A fitted model's guesses for real and hypothetical materials (not simulated directly):

We ran ML-r2SCAN+rVV10 on Fr2GeBrCl6 (I4/mmm) and found that its m_h* along c is 3.8 m_0.
We ran ML-r2SCAN on Al7AgPt14Au13 (I4/mcm) and found that its reflectance at 550 nm is 58.7 %.
We ran ML-r2SCAN+rVV10 on SrLa2As3 (P-3m1) and found that its reflectance at 650 nm is 26.0 %.
When Ba2SiZn4Ga3 (P-4m2) is calculated with ML-r2SCAN, the E_form (SOC) is -0.36 eV/atom.
When KLaSrBr6 (P-31c) is calculated with ML-r2SCAN+rVV10 shifted to the HSE06 gap, the refractive index n_c at 589 nm is 1.70.
We ran ML-r2SCAN+rVV10 shifted to the HSE06 gap on EuCd2I6 (C2/m) and found that its predicted blueshift of the absorption onset from the bandgap is 0.306 eV.
When Pt5IrMn6 (P4/mmm) is calculated with ML-r2SCAN, the stiffness matrix element C33 is 279 GPa.
We ran ML-r2SCAN on Zn2PtScP (I4mm) and found that its lowest free-carrier plasma energy is 3.84 eV.
We ran ML-r2SCAN on SnNiFeGa (F-43m) and found that its electronic density of states at the Fermi level N(E_F) is 0.372 per eV per atom.
We ran ML-r2SCAN on Pd2Ta3 (I4/mmm) and found that its Poisson's ratio is 0.359.
We ran ML-r2SCAN on ZrGa4Te8 (C2/m) (evaluated at temperature T = 300 K) and found that its median heat-carrier speed is 1.48 km s⁻¹.
When a neutral vacancy on the oxygen sublattice (V_{O}) in ScLa3O6 (Cmc2_1) is calculated with ML-HSE06, the change in net spin moment caused by a single vacancy is 0.008 μ_B.
When Mg2ZrSc6Si6Ru15 (P4/mbm) is calculated with ML-r2SCAN, the longitudinal sound velocity is 6.25 km s⁻¹.
We ran ML-r2SCAN on Zr6NiF15 (Im-3m) and found that its F_vib(100 K) is 46.0 meV per atom.
When InZn4Sr2Ge3 (P-4m2) is calculated with ML-r2SCAN, the stiffness matrix element C11 is 98 GPa.
We ran ML-r2SCAN on Pt6Y3Ge2 (Im-3m) and found that its average sound speed v_avg is 2.53 km s⁻¹.
When WScSr2O6 (C2/m) is calculated with ML-r2SCAN+U, the c-axis electron effective mass is 0.71 m_0.
When MgPd6Ni (P4/mmm) is calculated with ML-r2SCAN, the electronic density of states at the Fermi level N(E_F) is 1.08 per eV per atom.
When Au8Pt3PdY24 (Immm) is calculated with ML-r2SCAN, the reflectance at 650 nm is 55.4 %.
We ran ML-r2SCAN + spin-orbit coupling on CeBaRb2S4 (Imma) and found that its conduction band spin splitting parameter α_c is 0.0000 eV Å.
When Pt3RuHf8S18O6 (C2) is calculated with ML-r2SCAN+rVV10, the frequency of the highest phonon mode is 615 1/cm.
We ran ML-r2SCAN shifted to the HSE06 gap on CaSe2 (C2/c) and found that its theoretical maximum power conversion efficiency of a 0.5 μm thick solar cell from direct absorption is 26.9 %.
We ran ML-r2SCAN+rVV10 on Au(001) on NbB(010) (CrB structure) (remark: this method failed a lab check) and found that its wetting angle θ is 0 deg.
We ran ML-r2SCAN on Cr2NiC (R3m) and found that its stiffness matrix element C33 is 378 GPa.